Surrogate-model predictions for materials that may not exist (not simulated directly):

We ran ML-r²SCAN on LaMnAlGe2 (I-4m2) and found that its universal anisotropy is 0.12. We ran ML-r²SCAN on tetragonal Ga<sub>4</sub>Pt<sub>4</sub>Ba<sub>5</sub> (I4/m) and found that its universal anisotropy is 0.7. When orthorhombic Zn<sub>2</sub>Pd<sub>3</sub>Ta (Cmmm) is calculated with ML-r²SCAN, the universal anisotropy is 1.2. We ran ML-r²SCAN on Y2ZrRh3 (P4/mmm) and found that its universal anisotropy is 0.3. We ran ML-r2SCAN+rVV10 on hexagonal GeF<sub>2</sub> (P6<sub>3</sub>mc) and found that its universal anisotropy is 2.4. When tetragonal Bi<sub>11</sub>Ga<sub>2</sub>InBa<sub>6</sub> (I4/mmm) is calculated with ML-r2SCAN+rVV10, the universal anisotropy is 0.5. We ran ML-r²SCAN on ZrSc14Ta7In9Pd9 (P-3) and found that its universal anisotropy is 0.4. We ran ML-r²SCAN on Ge5Si4 (Pnma) and found that its universal anisotropy is 0.20. We ran ML-r²SCAN on hexagonal Zr<sub>2</sub>P (P-62m) and found that its universal anisotropy is 0.14. We ran ML-r2SCAN+rVV10 on monoclinic Bi<sub>2</sub>Sr<sub>18</sub>Sb<sub>4</sub>As<sub>3</sub>P<sub>3</sub> (P2<sub>1</sub>/c) and found that its universal anisotropy is 0.4. When tetragonal Ir<sub>4</sub>LaYSb<sub>4</sub> (P4/mmm) is calculated with ML-r²SCAN, the universal anisotropy is 0.6. We ran ML-r²SCAN on tetragonal RhCo<sub>2</sub>Si (P4/mmm) and found that its universal anisotropy is 1.2. When CuMg2F8 (C2/m) is calculated with ML-r²SCAN, the universal anisotropy is 4. We ran ML-r2SCAN+U on monoclinic CrNb<sub>2</sub>SbP<sub>4</sub>O<sub>16</sub> (Pm) and found that its universal anisotropy is 1.4. When Ti3Te5 (P-43m) is calculated with ML-r²SCAN, the universal anisotropy is 0.12. When NbMnNiGa (I-4m2) is calculated with ML-r²SCAN, the universal anisotropy is 1.5.